Machine-learning estimates for real and hypothetical materials (not first-principles results).

When Ca4Ti3Al2Pd3Rh4 in I-43m is calculated with ML-r²SCAN, the predicted band gap is 0.00 eV.